Estimated by a model fitted to DFT

[surrogate HSE06] bixbyite In2O3, Zr on In's site next to interstitial Na: binding energy with pair and constituents neutral = -0.33 eV
[estimated HSE06] SiC in P63mc, W(i)^+2, 4H: migration barrier = 2.98 eV
[ML-predicted r2SCAN] HfO2 in P21/c, In_i carrying total charge +3, monoclinic: long-range migration barrier = 2.33 eV
[ML-predicted HSE06] α-quartz SiO2, K_Si-Mg_Si pair: binding energy (positive if they attract) (between neutral defects) = 2.43 eV
[surrogate HSE06] alpha-Al2O3 in R-3c, Zr occupying one Al site in the first coordination shell of one Lu atom in place of a host Al atom (remark: shallow levels aren't counted): (-1/-2) level measured from the valence band maximum = 7.92 eV
[estimated r2SCAN] zinc-blende ZnS, Sn_Zn–V_Zn complex in the 0 charge state: rate-limiting migration barrier = 1.61 eV
[surrogate HSE06] wurtzite GaN, Re on Ga's site next to interstitial Be (remark: shallow levels aren't counted): ε(+5/+4) above the valence band maximum = 0.06 eV
[estimated HSE06] beta-Ga2O3, complex of the Na_i defect and Cd occupying one Ga site at nearest-neighbour separation: pair binding energy at total charge +1 = 0.24 eV
[ML-HSE] m-ZrO2, defect pair of niobium incorporated on the zirconium sublattice and interstitial vanadium (remark: shallow levels aren't counted): trap level E_t − E_v (0/-1) = 4.48 eV
[ML-HSE06] zinc-blende GaAs in F-43m, one Cl atom in place of a host As atom immediately neighbouring one Mn atom in an interstitial position: pair binding energy for a Fermi level at mid-gap = 0.24 eV
[surrogate HSE06] diamond cubic Si in Fd-3m, nearest-neighbor pair of an extra, interstitial fluorine atom and an extra, interstitial copper atom: binding energy (attraction positive) for Cu_i(+1) + F_i(+1) → Cu_i–F_i(+2) = -0.2 eV
[ML-HSE06] wurtzite AlN, Re on Al's site next to Sr on Al's site: binding energy (positive if they attract) (Re_Al(0) + Sr_Al(-1) → Re_Al–Sr_Al(-1)) = 0.31 eV
[surrogate HSE06] BN in F-43m, Bi migration by the interstitial mechanism, zinc-blende, charge +1: diffusion barrier = 2.83 eV